Surrogate-model predictions

Q: What does ML-predicted r2SCAN+rVV10 give for hexagonal cadmium(0001) deposited on orthorhombic cobalt digermanide (111)?
A: The work of separation is 1.22 J/m².

Q: What does ML-predicted r2SCAN+rVV10 give for a strontium(001) coating on orthorhombic perovskite-type calcium stannate (001) (remark: this method failed a lab check: a work of adhesion's change between two substrates)?
A: The work of separation is 2.34 J/m².

Task: estimate the ML-predicted r2SCAN+rVV10 result for chalcopyrite CuBS2(101) deposited on cubic manganese sulfide (100).
Answer: work of separation 0.71 J/m²

Task: estimate the ML-predicted r2SCAN+rVV10 result for hexagonal cadmium(0001) deposited on CsCl-type YbIn(111).
Answer: work of separation 1.51 J/m²

Q: What does ML-predicted r2SCAN+rVV10 give for monoclinic Nb2Se3(10-1) deposited on cubic zinc selenide (110) (remark: this method failed a lab check: work of separation)?
A: The work of separation is 0.32 J/m².

Task: estimate the ML-predicted r2SCAN+rVV10 result for Pbcn V2C(110) on Pm-3m YbHg(110).
Answer: work of separation 2.66 J/m²

Task: estimate the ML-predicted r2SCAN+rVV10 result for B2 YAg(110) deposited on bcc vanadium(100).
Answer: work of separation 2.81 J/m²

Q: What does ML-predicted r2SCAN+rVV10 give for tetragonal copper dialuminide (101) deposited on fcc gold(111)?
A: The work of separation is 2.6 J/m².

Q: What does ML-predicted r2SCAN+rVV10 give for C2/m Ni3Sn4(001) on Fm-3m PbSe(111) (remark: this method failed a lab check: work of separation)?
A: The work of separation is 0.65 J/m².

Task: estimate the ML-predicted r2SCAN+rVV10 result for D0a TaNi3(100) deposited on orthorhombic SrCaGe(100) (remark: this method failed a lab check: work of separation).
Answer: work of separation 1.66 J/m²

Q: What does ML-predicted r2SCAN+rVV10 give for a cadmium(0001) coating on TiAl-terminated antiperovskite-type Ti3AlN(001) (remark: this method has passed no lab check, and failed one on pairs that react)?
A: The work of separation is 1.72 J/m².

Task: estimate the ML-predicted r2SCAN+rVV10 result for hexagonal ruthenium(10-10) deposited on orthorhombic CaAg(001).
Answer: work of separation 2.8 J/m²

Task: estimate the ML-predicted r2SCAN+rVV10 result for monoclinic niobium pentoxide (100) deposited on rock-salt sodium hydride (100).
Answer: work of separation 0.63 J/m²

Q: What does ML-predicted r2SCAN+rVV10 give for tetragonal ditantalum silicide (211) deposited on fluorite calcium fluoride (111) (remark: this method failed a lab check: work of separation)?
A: The work of separation is 0.71 J/m².

Q: What does ML-predicted r2SCAN+rVV10 give for orthorhombic Nb2B3(111) deposited on hexagonal aluminum diboride (10-12)?
A: The work of separation is 2.78 J/m².

Q: What does ML-predicted r2SCAN+rVV10 give for bcc niobium(110) deposited on hexagonal lanthanum fluoride selenide (10-12) (remark: this method failed a lab check: work of separation)?
A: The work of separation is 1.79 J/m².